# Properties predicted by machine learning for known or invented materials (not calculations)

When NiIr3 (Pmmm) is calculated with ML-r²SCAN, the density of states at the Fermi energy including spin-orbit interaction is 0.99 per eV per atom.
We ran ML-r²SCAN on strontium copper germanide (Sr4Cu3Ge) (P4/mmm) and found that its density of states at the Fermi energy including spin-orbit interaction is 0.564 per eV per atom.
When intermetallic Hf2Ru5Rh (Amm2) is calculated with ML-r²SCAN, the density of states at the Fermi energy including spin-orbit interaction is 0.98 per eV per atom.
We ran ML-r²SCAN on intermetallic Ca4Au5Rh (P4/mmm) and found that its density of states at the Fermi energy including spin-orbit interaction is 0.547 per eV per atom.
We ran ML-r2SCAN+rVV10 on PdSSb (F-43m) and found that its density of states at the Fermi energy including spin-orbit interaction is 0.544 per eV per atom.
When Pd8TeSe2 (Cm) is calculated with ML-r²SCAN, the density of states at the Fermi energy including spin-orbit interaction is 0.502 per eV per atom.
We ran ML-r²SCAN on intermetallic Au2Zn2Al (Cmc21) and found that its density of states at the Fermi energy including spin-orbit interaction is 0.224 per eV per atom.
We ran ML-r²SCAN on ScCu2In5 (Cmcm) and found that its density of states at the Fermi energy including spin-orbit interaction is 0.322 per eV per atom.